Estimates from a network trained on simulations for materials that may not exist

When monoclinic K$_{2}$C$_{6}$H$_{2}$O$_{4}$·2H$_{2}$O in C2/m, monoclinic is calculated with ML-DFT (r2SCAN), the static permittivity is 5.1.
We ran ML-DFT (r2SCAN) on Mo and Co on each other's sites in CoMo2B2 in P4/mbm (charge: 0) and found that its energy to exchange two nearby atoms is 1.7 eV.
We ran ML-DFT (r2SCAN) on TmPdSi in Pnma and found that its shear modulus is 64 GPa.
When zinc incorporated on the indium sublattice in orthorhombic Mg$_{2}$InSbN$_{4}$ in Pmn2$_{1}$, orthorhombic is calculated with ML-hybrid DFT (HSE06) (remark: further charges may be stable), the transition level above valence band (0/-1) is 0.6 eV.
When TaS$_{2}$/Si(111) is calculated with ML-r²SCAN with HSE06 band edges (remark: this method failed a lab check), the electron barrier is 0.2 eV.
We ran ML-r²SCAN+rVV10 with HSE06 band edges on the Fm$\bar{3}$m ZrB$_{12}$(100)/P4/nmm LaSF(001) interface (remark: this method failed a lab check) and found that its electron barrier is -0.2 eV.
We ran ML-DFT (r2SCAN) on orthorhombic La$_{2}$WO$_{6}$ (lanthanum tungsten oxide) in Pca2$_{1}$, orthorhombic and found that its mean lattice thermal conductivity with one isotope of each element at 300 K by the Boltzmann equation in r2SCAN is 1.8 W/(m K).
When orthorhombic BaMnF$_{6}$ (barium manganese fluoride) in Pmma, orthorhombic is calculated with ML-r²SCAN+U, the hole mass is 8 m_e.
When monolayer ZrNCl on Ag(111) is calculated with ML-r²SCAN+rVV10, the unrelaxed work of separation is 0.4 J/m².
We ran ML-r²SCAN+rVV10 with HSE06 band edges on chromium incorporated on the tellurium sublattice in rhombohedral CaGa$_{2}$Te$_{2}$S$_{2}$ in R$\bar{3}$m, rhombohedral (remark: further charges may be stable) and found that its transition level above valence band (+1/0) is 0.6 eV.
We ran ML-HSE06 + spin-orbit coupling on the In$_{0.1875}$Ga$_{0.8125}$As$_{0.5625}$P$_{0.4375}$–In$_{0.1875}$Ga$_{0.8125}$As heterointerface on a (110) Ge substrate (remark: this method failed a lab check) and found that its electron barrier from the first layer into the second is -0.2 eV.
We ran ML-HSE06 + spin-orbit coupling on the Hg$_{0.375}$Cd$_{0.125}$Mg$_{0.5}$Te–CdS$_{0.3125}$Te$_{0.6875}$ heterointerface on a (001) CdTe substrate (remark: this method failed a lab check) and found that its electron barrier from the first layer into the second is -0.3 eV.
When the LaScO3/KTaO3 heterojunction, strained to BiAl0.25Sc0.75O3 (001) is calculated with an ML model of a dielectric-dependent hybrid + spin-orbit coupling (remark: this method failed a lab check), the electron barrier from the first layer into the second is -2.6 eV.
When orthorhombic K$_{6}$La$_{5}$Lu$_{4}$Pu$_{10}$S$_{30}$ in Cmmm, orthorhombic is calculated with ML-hybrid DFT (HSE06), the predicted band gap is 0.0 eV.
We ran ML-DFT (r2SCAN) on Cs20IrAs3Se16Br8 in C2 and found that its energy of formation is -1.3 eV/atom.
We ran ML-hybrid DFT (HSE06) on an oxygen self-interstitial in orthorhombic Tm$_{3}$In$_{5}$O$_{12}$ (thulium indium oxide) in Pmna, orthorhombic (remark: further charges may be stable; 4f levels left out) and found that its transition level above valence band (0/-1) is 2.2 eV.